Estimated by a model fitted to DFT

Calculations on rhombohedral molybdenum disulfide (0001) deposited on potassium tetrafluoroaluminate (001) with surrogate r²SCAN+rVV10 yield a work of separation per unit area of 0.12 J/m².

With surrogate r²SCAN+rVV10, we obtain for tantalum(110) deposited on palladium monogermanide (011) a work of separation per unit area of 3.46 J/m².

Calculations on magnesium(0001)/tungsten trioxide (010) with surrogate r²SCAN+rVV10 (remark: this method failed a lab check: a work of adhesion's change between two substrates) yield an interface separation energy of 1.92 J/m².

Calculations on Pm-3m UO3(100) on I4/m Ga2Te5(121) with surrogate r²SCAN+rVV10 yield a work of separation per unit area of 0.58 J/m².

Calculations on strontium selenide (100) deposited on iron diarsenide (101) with surrogate r²SCAN+rVV10 yield a work of separation per unit area of 0.76 J/m².

With surrogate r²SCAN+rVV10, we obtain for strontium(001)/SrVO$_3$(110) (remark: this method has passed no lab check, and failed one on pairs that react) an interface separation energy of 1.61 J/m².

Calculations on gold(111)/calcium stannate (001) with surrogate r²SCAN+rVV10 (remark: this method failed a lab check: a work of adhesion's change between two substrates) yield an interface separation energy of 0.97 J/m².

With surrogate r²SCAN+rVV10, we obtain for tin monoxide (001) deposited on SrCuAs(10$\bar{1}$0) a work of separation per unit area of 0.6 J/m².